Surrogate-model predictions

crystal	space group	case	theory	remark	result
Si	-	S-Mg pair (SSi–MgSi)	ML-predicted HSE06	shallow levels aren't counted	(+/0) thermodynamic transition level above the valence band edge 0.07 eV
wurtzite ZnO	P63mc	Be on Zn's site next to S on O's site	ML-HSE06	shallow levels aren't counted	(4+/2+) thermodynamic transition level above the valence band edge 0.16 eV
rutile TiO2	P4_2/mnm	defect pair of a vanadium interstitial defect and a Zn atom occupying a Ti lattice site	estimated HSE06	shallow levels aren't counted	(4+/3+) thermodynamic transition level above the valence band edge 0.08 eV
wurtzite BeO	P6_3mc	B-B pair (BBe–BBe)	ML-HSE06	shallow levels aren't counted	(4-/5-) thermodynamic transition level above the valence band edge 9.47 eV